{"formula": "cubic Ir₃Ge₇(100) contact to orthorhombic MgB₇(010)", "xc": "ML-r²SCAN+rVV10 with HSE06 band edges", "remark": "this method failed a lab check", "Schottky barrier height for electrons [eV]": 1.3}
{"formula": "technetium in molybdenum at 650 K", "xc": "ML-r²SCAN", "intergranular segregation free energy [eV]": -0.4}
{"formula": "CaSc₂Se₄", "sg": "Imma, No. 74", "xc": "ML-r²SCAN and r²SCAN+rVV10", "electronic contribution to the dielectric constant": 7.2}
{"formula": "zinc metasilicate (ZnSiO₃)", "sg": "C2/c, No. 15", "xc": "ML-r²SCAN", "remark": "without LO-TO splitting", "highest Γ-point phonon frequency [1/cm]": 1085}
{"formula": "IrSc on amorphous SiO2", "xc": "ML-r²SCAN", "remark": "a learned potential made the glass", "unrelaxed W_sep [J/m^2]": 2.4}
{"formula": "tetragonal LaOF(100) deposited on trigonal CaSb₂O₆(10-12), coincidence cell 2", "xc": "ML-r²SCAN+rVV10 with HSE06 band edges", "VBO (LaOF − CaSb₂O₆) [eV]": 1.0}
{"formula": "Sc₄ZrZn₅ (113)", "sg": "P4/mmm, No. 123", "xc": "ML-PBEsol", "work function φ [eV]": 3.8}
{"formula": "rutile-type IrO₂(110) contact to rhombohedral RbNdS₂(10-14)", "xc": "ML-r²SCAN+rVV10 with HSE06 band edges", "remark": "this method failed a lab check; 4f levels left out", "Schottky barrier height for electrons [eV]": 1.7}
{"formula": "Fm-3m Cu(111) on Pmc21 ScAlN2(010) [wurtzite (10-10)]", "xc": "ML-r²SCAN+rVV10 with HSE06 band edges", "remark": "this method failed a lab check", "Schottky barrier height for electrons [eV]": 2.3}
{"formula": "TiNbZnIn", "sg": "Pmmm, No. 47", "case": "V(In)× defect, In-rich chemical potentials", "xc": "ML-r²SCAN", "E_f [eV]": 2.7}
{"formula": "Cu₂GeO₃", "sg": "Cc, No. 9", "case": "Al(Ge) defect", "xc": "an ML model of the study of a defect (r²SCAN, against HSE06's band edges)", "remark": "further charges may be stable", "energy of formation of the defect with the Fermi energy at the gap centre, in the growth limit that favours it [eV]": 0.2}
{"formula": "Li₂ZrN₃ (110)", "sg": "I4/mmm, No. 139", "xc": "ML-r²SCAN", "surface energy per unit area [J/m^2]": 0.7}
{"formula": "C₁₄H₂₆N₄O₈S (011)", "sg": "P1, No. 1", "xc": "ML-r²SCAN", "ionisation energy [eV]": 5.7}
{"formula": "ZrV2Fe3", "sg": "P4/mmm", "xc": "ML-r²SCAN", "B_0 [GPa]": 114}
{"formula": "monolayer BiOI on VS2", "xc": "ML-r²SCAN+rVV10 with HSE06 band edges", "remark": "this method failed a lab check", "Schottky barrier height for electrons [eV]": 0.8}
{"formula": "interface between ZrSi₂ and ZnO(000-1)", "xc": "ML-r²SCAN", "interfacial energy per unit area (γ_int) [J/m^2]": -2.9}
{"formula": "Fr₂SeCl₆", "sg": "P1, No. 1", "xc": "ML-r²SCAN+rVV10", "hole mass [m0]": 4}
{"formula": "cubic TiRu(110) contact to cubic Ru(100)", "xc": "ML-r²SCAN+rVV10 with HSE06 band edges", "remark": "this method failed a lab check", "Schottky barrier height for electrons [eV]": 1.2}
{"formula": "Li10Hg3Zn2Sn5S20", "sg": "C2", "case": "(001) surface", "xc": "ML-r²SCAN", "ionisation energy [eV]": 6.0}
{"formula": "ZnTi₃Se₃ (001)", "sg": "P2₁/m, No. 11", "xc": "ML-r²SCAN", "surface energy per unit area [J/m^2]": 0.3}
{"formula": "junction between AlAs₁₋ₓSbₓ (x = 0.9375) and InₓAl₁₋ₓSb (x = 0.5) (substrate: In₀.₃₇₅Al₀.₆₂₅Sb(001))", "xc": "ML-HSE06 + spin-orbit coupling", "remark": "this method failed a lab check", "VBO (AlAs₀.₀₆₂₅Sb₀.₉₃₇₅ − In₀.₅Al₀.₅Sb) [eV]": -0.1}
{"formula": "crystalline TiN on amorphous HfO2", "xc": "ML-r²SCAN", "remark": "a learned potential made the glass; this method failed a lab check", "effective work function (EWF) [eV]": 3.7}
{"formula": "LaAg₄In₃(SeO₄)₈ (01-1)", "sg": "P-1, No. 2", "xc": "ML-r²SCAN+rVV10", "surface energy per unit area [J/m^2]": 0.5}
{"formula": "hexagonal TaB₂(0001) on top of tetragonal FePt(100), coincidence cell 4", "xc": "ML-r²SCAN+rVV10", "remark": "this method failed a lab check", "work of separation [J/m^2]": 5.4}